Estimated by a model fitted to DFT

We ran surrogate HSE on Ga migration by the vacancy mechanism in Si [Fd-3m] (diamond-cubic, on Si's site, paired with a vacancy of Si, charge +1) and found that its migration barrier is 1.62 eV.
When a vanadium atom occupying a Si lattice site adjacent to a vanadium atom occupying a Si lattice site in 4H-silicon carbide [P63mc] is calculated with ML-estimated HSE, the binding energy (positive if they attract) (between neutral defects) is 0.48 eV.
When a C atom occupying an O lattice site adjacent to a Fe atom occupying an Al lattice site in sapphire (alumina) is calculated with ML-HSE, the binding energy (positive if they attract) (C_O(+2) + Fe_Al(0) → C_O–Fe_Al(+2)) is 1.67 eV.
We ran ML-HSE on a B atom occupying a Si lattice site adjacent to a Sc atom occupying a Si lattice site in sinoite (disilicon dinitride oxide) and found that its binding energy (positive if they attract) (Fermi level at the conduction band's bottom) is -0.52 eV.
When a B atom occupying a Si lattice site adjacent to an interstitial C atom in β-silicon nitride is calculated with estimated HSE (remark: shallow levels aren't counted), the transition level above valence band (-2/-3) is 4.69 eV.
When a F atom occupying an O lattice site adjacent to a P atom occupying an O lattice site in magnesium oxide (MgO) [Fm-3m] is calculated with ML-HSE, the binding energy (positive if they attract) (F_O(+1) + P_O(0) → F_O–P_O(+1)) is 0.22 eV.
We ran surrogate HSE on an Al atom occupying an In lattice site adjacent to a Li atom occupying an In lattice site in IGZO (InGaZnO4) [P2/m] (alloy with ordered site occupancy) and found that its binding energy (positive if they attract) (between neutral defects) is 0.33 eV.
When Na on Ga's site next to P on Ga's site in CuAu-I ordered InGaAs2 [P-4m2] (an ordered alloy) is calculated with ML-HSE, the binding energy (positive if they attract) (between neutral defects) is 2.06 eV.
We ran surrogate HSE on a Ca atom occupying an In lattice site adjacent to an O vacancy in bixbyite indium oxide [Ia-3] and found that its binding energy (positive if they attract) (Ca_In(0) + v_O(+2) → Ca_In–v_O(+2)) is 0.47 eV.
When a substitutional Si atom adjacent to a substitutional Te atom in diamond (carbon) is calculated with surrogate HSE (remark: shallow levels aren't counted), the transition level below conduction band (+1/0) is 2.11 eV.
When a Cd atom occupying a Ga lattice site adjacent to a Zn atom occupying a Ga lattice site in hexagonal gallium nitride is calculated with ML-HSE (remark: shallow levels aren't counted), the transition level above valence band (0/-1) is 0.43 eV.
When a Zr vacancy adjacent to an interstitial C atom in monoclinic zirconia is calculated with ML-predicted HSE, the binding energy (positive if they attract) (v_Zr(-4) + C_i(0) → v_Zr–C_i(-4)) is 1.92 eV.